All results below come from a machine-learned surrogate that estimates what the named method would give; none is a calculation or measurement. Some random noise has been added.

The predicted total binding energy (fully separated minus clustered, neutral charge states throughout) for a vacancy whose nearest neighbours include one C and three Te in silicon (Si), using ML-DFT-HSE06, is 9.4 eV.
The ML-DFT-HSE06 value of the binding energy of the complex (neutral defects, > 0 is attractive) for N on O's site next to Zn on Sc's site in cubic Sc2O3 (Ia-3) is about 0.49 eV.
For reference, the ML-DFT-r2SCAN dopant segregation energy (positive if the dopant prefers the semiconductor interior to every interface site) for the N_i defect sitting between the LaB₆ film and the Si(111) surface (remark: an idealized interface) is -1.8 eV.
The ML-r2SCAN+rVV10 value of the relaxed adhesion energy (work per area to split the interface, minimized over which surface keeps the impurity) for an overlayer of La(111) on MnP-structured PdSi(011) with fluorine at a dose of 1.1e15 cm^-2 at the buried interface (remark: this method has passed no lab check, and failed one on pairs that react) is 2.8 J/m2.
